Machine-learning estimates, not calculations

- Pm-3m FeNi3(110) on F-43m BAs(110): surrogate r²SCAN+rVV10 (remark: this method failed a lab check: work of separation) work of separation W_sep 3.6 J/m^2
- cubic ZrN(100)/cubic CdS(110) junction: surrogate r²SCAN+rVV10 (remark: this method failed a lab check: work of separation) work of separation W_sep 1 J/m^2
- cubic MgCu2(110)/cubic Mo3Si(110) junction: surrogate r²SCAN+rVV10 work of separation W_sep 4.8 J/m^2
- I-43m Li3NbO4(100) on P4/nmm LaOCl(001): surrogate r²SCAN+rVV10 work of separation W_sep 0.3 J/m^2
- Pnma IrGe(101) on I4/mcm CoSn2(110): surrogate r²SCAN+rVV10 work of separation W_sep 2.2 J/m^2
- cubic SrTl(100)/cubic Co2FeAl(100) junction: surrogate r²SCAN+rVV10 work of separation W_sep 3 J/m^2
- R-3m Bi(0001) on P63/mmc Mg(10-10): surrogate r²SCAN+rVV10 work of separation W_sep 0.7 J/m^2
- cubic CsHgF3(110)/cubic Li3Sb(100) junction: surrogate r²SCAN+rVV10 work of separation W_sep 2 J/m^2